Estimated by a model fitted to DFT

At the ML-DFT (r2SCAN) level, migration of the silicon interstitial in ordered ferroelectric Hf0.5Zr0.5O2 (neutral charge state) shows a migration barrier of 1.26 eV.
At the estimated hybrid DFT (HSE06) level, a defect pair of a nickel interstitial and oxygen-site tellurium in α-Al2O3 in No. 167 (remark: shallow levels aren't counted) shows a transition level above valence band (+4/+3) of 0.89 eV.
At the ML-estimated hybrid DFT (HSE06) level, a defect pair of zinc-site yttrium and oxygen-site nitrogen in ZnGaInO4 in No. 10 (an ordered alloy) shows a binding energy (positive if they attract) (N_O(+5) + Y_Zn(+1) → N_O–Y_Zn(+6)) of -1.96 eV.
At the surrogate hybrid DFT (HSE06) level, a defect pair of a lithium interstitial and a copper interstitial in baddeleyite-type HfO2 (remark: shallow levels aren't counted) shows a transition level below conduction band (+3/+2) of 3.58 eV.
At the estimated hybrid DFT (HSE06) level, a defect pair of a vanadium interstitial and a lithium interstitial in cubic diamond (C) (remark: shallow levels aren't counted) shows a transition level above valence band (+3/+2) of 0.81 eV.
At the ML-predicted hybrid DFT (HSE06) level, a defect pair of silicon-site niobium and oxygen-site arsenic in low quartz (SiO2) shows a binding energy (positive if they attract) (As_O(-1) + Nb_Si(+1) → As_O–Nb_Si(0)) of 2.67 eV.
At the estimated hybrid DFT (HSE06) level, a defect pair of the silicon self-interstitial and substitutional phosphorus in Si (remark: shallow levels aren't counted) shows a transition level above valence band (0/-1) of 0.83 eV.
According to ML-predicted hybrid DFT (HSE06), interstitial Be next to interstitial Ga in wurtzite GaN in P63mc (remark: shallow levels aren't counted) has a transition level below conduction band (+5/+3) of 1.93 eV.
At the ML-estimated hybrid DFT (HSE06) level, Pd migration by the interstitial mechanism in CaF2 in Fm-3m (fluorite-type, charge +2) shows a migration barrier of 2.02 eV.
According to estimated hybrid DFT (HSE06), a defect pair of aluminum-site manganese and aluminum-site indium in AlN (remark: shallow levels aren't counted) has a transition level above valence band (+1/0) of 1.32 eV.
According to ML-predicted hybrid DFT (HSE06), a defect pair of oxygen-site fluorine and germanium-site calcium in rutile GeO2 in No. 136 has a binding energy (positive if they attract) (Ca_Ge(-2) + F_O(+1) → Ca_Ge–F_O(-1)) of 1.5 eV.
At the ML-DFT (r2SCAN) level, migration of the palladium interstitial in ordered zinc-blende Si0.5Ge0.5 (1+ charge state) shows a migration barrier of 0.37 eV.
At the surrogate hybrid DFT (HSE06) level, a defect pair of a potassium interstitial and oxygen-site tellurium in baddeleyite (ZrO2) shows a binding energy (positive if they attract) (Te_O(0) + K_i(-1) → Te_O–K_i(-1)) of 0.68 eV.
At the ML-estimated hybrid DFT (HSE06) level, Ag on B's site next to Be on B's site in cubic BAs in F-43m shows a binding energy (positive if they attract) (between neutral defects) of 0.84 eV.
At the surrogate hybrid DFT (HSE06) level, O on S's site next to Si on Mo's site in 2H-MoS2 in P63/mmc shows a binding energy (positive if they attract) (between neutral defects) of 0.23 eV.
According to estimated hybrid DFT (HSE06), a defect pair of scandium-site zirconium and scandium-site yttrium in bixbyite Sc2O3 has a binding energy (positive if they attract) (Fermi level at mid-gap) of 0.06 eV.
According to surrogate hybrid DFT (HSE06), N on C's site next to Te on Si's site in 4H-SiC in P63mc (remark: shallow levels aren't counted) has a transition level below conduction band (+3/+2) of 2.22 eV.
At the ML-estimated hybrid DFT (HSE06) level, a defect pair of a chromium interstitial and oxygen-site silicon in bixbyite In2O3 (remark: shallow levels aren't counted) shows a transition level above valence band (+2/+1) of 1.91 eV.
According to surrogate hybrid DFT (HSE06), a defect pair of an iron interstitial and a tungsten monovacancy in tungstenite (WS2) in No. 194 (remark: shallow levels aren't counted) has a transition level above valence band (0/-1) of 0.51 eV.
According to estimated hybrid DFT (HSE06), a defect pair of a tin monovacancy and tin-site silicon in romarchite (SnO) (remark: shallow levels aren't counted) has a transition level below conduction band (0/-1) of 0.51 eV.
At the estimated hybrid DFT (HSE06) level, Mn on Ce's site next to interstitial Na in ceria (CeO2) in Fm-3m shows a binding energy (positive if they attract) (Mn_Ce(-3) + Na_i(+1) → Mn_Ce–Na_i(-2)) of 0.97 eV.
At the ML-predicted DFT (r2SCAN) level, migration of the tungsten interstitial in GaAs (1+ charge state) shows a migration barrier of 1.13 eV.
According to ML-predicted hybrid DFT (HSE06), a defect pair of a lithium interstitial and a lithium interstitial in A-type La2O3 has a binding energy (positive if they attract) (Li_i(+1) + Li_i(+1) → Li_i–Li_i(+2)) of 0.03 eV.
At the ML-predicted hybrid DFT (HSE06) level, a defect pair of nitrogen-site phosphorus and boron-site beryllium in c-BN shows a binding energy (positive if they attract) (between neutral defects) of 1.15 eV.